Surrogate-model predictions for possibly hypothetical materials:

ML-DFT (r2SCAN) run on Sr₃Ir/Al₂O₃ interface (remark: a learned potential made the glass; this method failed a lab check) finished: metal gate effective work function = 3.25 eV
ML-DFT (r2SCAN) run on amorphous Nb₀.₅₇W₀.₄₃O₂.₇₂ (remark: a learned potential made the glass) finished: low-frequency dielectric constant = 16.1
ML-r2SCAN+rVV10 run on ZrCl (space group Fm-3m) finished: estimated bandgap = 0.00 eV
ML-r2SCAN+rVV10 run on KLa₂Te₃ (space group No. 164) finished: shear modulus of elasticity = 19.5 GPa
ML-DD-r2SCANH with spin-orbit coupling run on Bi₂(SO₄)₃ (space group No. 15) finished: estimated bandgap = 6.97 eV
ML-r2SCAN on a learned potential's paths run on La2LuBi9O18 (space group C2), O migration by the interstitial mechanism, charge: 1, path: the easiest finished: E_mig = 1.07 eV
ML-DFT (r2SCAN) run on Ti₃Sn₅O₁₆ (space group No. 182) finished: shear modulus of elasticity = 94 GPa
an ML model of a dielectric-dependent hybrid + spin-orbit coupling run on KTaO₃–Pb₀.₅Ba₀.₅SnO₃ heterointerface on SrTiO₃(001) (remark: this method failed a lab check) finished: band offset VBM(KTaO₃) − VBM(Ba₀.₅Pb₀.₅SnO₃) = -0.48 eV
ML-r2SCAN with HSE06's shift run on amorphous Ti₀.₇₈Si₀.₁₄P₀.₀₈O₂.₀₄ (remark: a learned potential made the glass; this method failed a lab check) finished: estimated Tauc gap = 4.14 eV
ML-r2SCAN with HSE06 band edges run on Cd₂SeTe (001)/Sc₃CoC₄ interface (remark: this method failed a lab check) finished: electron Schottky barrier = -0.18 eV
ML-r2SCAN+rVV10 with HSE06 band edges run on B₆O (0001) covered by SrMg₂Sb₂ (0001) finished: band offset VBM(SrMg₂Sb₂) − VBM(B₆O) = 1.87 eV
ML-HSE06 on a learned potential's paths run on LaB₃Se₆ (space group No. 11), Seᵢ migration, path: the easiest finished: E_mig = 0.44 eV
ML-hybrid DFT (HSE06) run on SrHf(CN₂)₃ (space group No. 161) finished: estimated bandgap = 4.59 eV
ML-DFT (r2SCAN) run on La₄ScZnGa₈Rh₆ (space group No. 115) finished: plasma frequency = 3.62 eV
ML-r2SCAN+rVV10 run on (001)-oriented CaLa₉Bi₁₂Pd₉ surface (space group No. 99) finished: surface energy per unit area = 0.75 J m-2
ML-DFT (r2SCAN) run on Cu₂MnS₃ (space group No. 36), neutral vacancy on the Cu sublattice, at the Cu-rich extreme finished: defect formation enthalpy ΔHf = 1.55 eV
ML-r2SCAN+rVV10 run on Sr(HTeO₃)₂ (space group No. 2) (remark: without LO-TO splitting) finished: highest phonon wavenumber at q = 0 (without LO–TO splitting) = 3425 1/cm
ML-DFT (r2SCAN) run on Mn₆Si₃Ge₂Se₁₆ (space group No. 12), at a temperature of 300 K finished: κ_lat without phonon-isotope scattering = 1.06 W m-1 K-1
ML-hybrid DFT (HSE06) run on Ba₂(OH)₂FCl (space group No. 156) finished: estimated bandgap = 6.18 eV
ML-DFT (r2SCAN) run on AlMo₄N₅ (space group No. 167) finished: estimated bandgap = 0.00 eV
ML-DFT (r2SCAN) run on Ba₆Ga₂Sn (space group No. 71) finished: ΔEf = -0.42 eV per atom
ML-DFT (r2SCAN) run on (112̄0)-oriented Hf₂Ti₃V₃Ga₆Mo₇ surface (space group No. 194) finished: Ead of N using r²SCAN = -2.56 eV
ML-DFT (r2SCAN) run on RaCaSiO₄ (space group No. 62) finished: total (electronic + ionic) dielectric constant = 12.6
ML-DFT (r2SCAN) run on SiO₂/HfO₂ (amorphous, oxide dipole layer with Ga/Ca = 75/25) (remark: a learned potential made the glass; this method failed a lab check; the HfO2 is largely crystalline) finished: threshold voltage shift ΔVth = -0.215 V
ML-RPBE run on AgTl2Te4 (space group Fd-3m), (100) surface finished: RPBE adsorption energy of H = 0.16 eV
ML-DFT (r2SCAN) run on amorphous B46Si44Al10 oxide (remark: a learned potential made the glass) finished: low-frequency dielectric constant = 3.78
ML-r2SCAN with HSE06's shift run on amorphous Nb54La28Ti18 oxide (remark: a learned potential made the glass; this method failed a lab check) finished: estimated Tauc gap = 4.35 eV
an ML model of a dielectric-dependent hybrid + spin-orbit coupling run on BaHf0.5Ti0.5O3/SrSnO3 on LaScO3(001) (remark: this method failed a lab check) finished: band offset CBM(SrSnO₃) − CBM(BaHf₀.₅Ti₀.₅O₃) = -0.55 eV
ML-r2SCAN+rVV10 run on (112̄2)-oriented SrP₂O₆ surface (space group No. 162) finished: surface energy per unit area = 0.80 J m-2
ML-r2SCAN+rVV10 run on 1L-InSe/Pt (100) finished: ideal work of separation (unrelaxed) = 1.39 J m-2
ML-DFT (r2SCAN) run on Sc₃Ni₄ (space group No. 139) finished: K0 = 119 GPa
ML-DFT (r2SCAN) run on NiGa2 (space group Pmmn), (010) surface finished: vacuum work function = 4.64 eV